Compound & Theory & Remark & Result \\
\hline
NbB$_2$(0001)/hexagonal MoTe$_2$(0001) & ML-r2SCAN+rVV10 & this method failed a lab check & work of separation W$_{sep}$ 1.8 J m-2 \\
full-Heusler Fe$_2$VSi & ML-DFT (r2SCAN) & without LO-TO splitting & maximum zone-center phonon frequency (no LO-TO splitting) 346 cm^-1 \\
amorphous Sn90Pb10 oxide & ML-DFT (r2SCAN) & a learned potential made the glass & static dielectric constant 15 \\
V3Pd on Si(111), with segregated W & ML-r2SCAN with HSE06 band edges & this method failed a lab check & n-SBH 0.4 eV \\